Predictions of a model fitted to DFT for real and hypothetical materials

We ran ML-r²SCAN on Nd$_6$Hf$_2$Si$_3$N$_7$ (Pmmn, orthorhombic) and found that its imaginary dielectric function ε$_2$ (interband only) at 5 eV is 7.04.
When Mg$_{14}$Sn$_{13}$Pd$_{15}$Au (Fm$\bar{3}$m, cubic) is calculated with ML-r²SCAN, the imaginary dielectric function ε$_2$ (interband only) at 5 eV is 5.51.
We ran ML-r²SCAN on SnRhAuGa$_2$ (P4/nmm, tetragonal) and found that its imaginary dielectric function ε$_2$ (interband only) at 5 eV is 6.81.
When CuAgCo$_2$ (Imm2, orthorhombic) is calculated with ML-r²SCAN, the imaginary dielectric function ε$_2$ (interband only) at 5 eV is 5.02.
When Th$_2$AgGe$_2$ (P4/mbm, tetragonal) is calculated with ML-r²SCAN, the imaginary dielectric function ε$_2$ (interband only) at 5 eV is 9.5.
When La$_6$MgZn$_5$ (Cmmm, orthorhombic) is calculated with ML-r²SCAN, the imaginary dielectric function ε$_2$ (interband only) at 5 eV is 5.58.
When ScZrAs$_4$Si$_2$ (P$\bar{3}$m1, trigonal) is calculated with ML-r²SCAN, the imaginary dielectric function ε$_2$ (interband only) at 5 eV is 11.5.
We ran ML-r²SCAN on Pt2AlO6 (Pnnm) and found that its imaginary dielectric function ε$_2$ (interband only) at 5 eV is 6.17.
We ran ML-r²SCAN on Mg$_8$Zn$_2$Al$_3$ (Cmmm, orthorhombic) and found that its imaginary dielectric function ε$_2$ (interband only) at 5 eV is 1.46.
When La$_2$PdRh$_4$Sn$_3$ (P$\bar{4}$m2, tetragonal) is calculated with ML-r²SCAN, the imaginary dielectric function ε$_2$ (interband only) at 5 eV is 6.67.
When LaNi2B2 (I4/mmm) is calculated with ML-r²SCAN, the imaginary dielectric function ε$_2$ (interband only) at 5 eV is 7.43.
When SrAuAl3 (I4mm) is calculated with ML-r²SCAN, the imaginary dielectric function ε$_2$ (interband only) at 5 eV is 4.66.